These calculated values have been blurred a little, so none is exact

Q: What does approximate HSE06 give for the antimony–aluminum complex (Sb_Si–Al_Si) in diamond cubic Si?
A: The binding energy (positive if they attract) (between neutral defects) is 2.16 eV.

Task: estimate the approximate HSE06 result for the nitrogen–nitrogen complex (Nᵢ–Nᵢ) in monoclinic HfO₂ (remark: N_i can rearrange into a lower defect).
Answer: binding energy (positive if they attract) (N_i(0) + N_i(0) → N_i–N_i(0)) 3.28 eV

Q: What does approximate HSE06 give for the vacancy–carbon complex (V_O–C_Al) in corundum (Al₂O₃) (remark: C_Al–v_O(+3) may not be converged; C_Al–v_O can rearrange into a lower defect)?
A: The binding energy (positive if they attract) (C_Al(+1) + v_O(+2) → C_Al–v_O(+3)) is 0.55 eV.

Task: estimate the approximate HSE06 result for the magnesium–carbon complex (Mg_Si–C_O) in α-quartz O₂Si (remark: the host may rearrange around Mg_Si(0)).
Answer: binding energy (positive if they attract) (between neutral defects) 4.65 eV

Task: estimate the approximate HSE06 result for the hafnium–hafnium complex (Hf_Zr–Hf_Zr) in monoclinic O₂Zr [P2₁/c].
Answer: binding energy (positive if they attract) (between neutral defects) 0.52 eV

Q: What does approximate HSE06 give for the hydrogen–titanium complex (Hᵢ–Ti_Hf) in HfO₄Si [I4₁/amd]?
A: The binding energy (positive if they attract) (Ti_Hf(-1) + H_i(+1) → Ti_Hf–H_i(0)) is 0.67 eV.

Task: estimate the approximate HSE06 result for the zinc–boron complex (Zn_Ga–B_Ga) in zinc blende AsGa.
Answer: binding energy (positive if they attract) (Fermi level at mid-gap) -0.16 eV

Task: estimate the approximate HSE06 result for Al on Hf's site next to W on Hf's site in HfZrO4 [Pc] (an ordered alloy).
Answer: binding energy (positive if they attract) (Fermi level at mid-gap) 0.74 eV

Task: estimate the approximate HSE06 result for N on O's site next to Si on Ga's site in β-Ga2O3 [C2/m] (remark: the host may rearrange around N_O–Si_Ga(+6); N_O–Si_Ga(+6) may not be converged).
Answer: binding energy (positive if they attract) (N_O(+4) + Si_Ga(+1) + h⁺ → N_O–Si_Ga(+6)) -1.07 eV

Task: estimate the approximate HSE06 result for the oxygen–oxygen complex (Oᵢ–Oᵢ) in cubic In₂O₃.
Answer: binding energy (positive if they attract) (O_i(0) + O_i(0) → O_i–O_i(0)) 0.82 eV

Q: What does approximate HSE06 give for the carbon–aluminum complex (Cᵢ–Al_C) in C [Fd-3m]?
A: The binding energy (positive if they attract) (Al_C(-1) + C_i(0) → Al_C–C_i(-1)) is 1.07 eV.